Estimates for ideal, clean interfaces

crystal, functional, remark, W_sep [J/m²]
Fd-3m ScNi2(111) on R-3m Ca2PI(0001), estimated r2SCAN+rVV10, this method failed a lab check: work of separation, 0.6
Pnma Ru2Si(100) on Fm-3m Na2Se(111), estimated r2SCAN+rVV10, this method failed a lab check: work of separation, 1.1
orthorhombic Pd7Se4(010)/tetragonal HfH2(101), estimated r2SCAN+rVV10, -, 2.6
C15 ZrW2(110)/orthorhombic Zr2Se(100), estimated r2SCAN+rVV10, -, 2.8
tetragonal TiSb2(112)/trigonal GeO2(10-10), estimated r2SCAN+rVV10, this method failed a lab check: work of separation, 2.5
hexagonal NiSb(0001)/monoclinic LaVO4(010), estimated r2SCAN+rVV10, this method failed a lab check: work of separation, 1.2
Be(0001) on Nb2C(01−11) (anti-CdI2 structure), estimated r2SCAN+rVV10, "this method has passed no lab check, and failed one on pairs that react", 3.6
trigonal Ag2F(10-10)/tetragonal InGaSb2(100) [zincblende (110)], estimated r2SCAN+rVV10, this method failed a lab check: work of separation, 1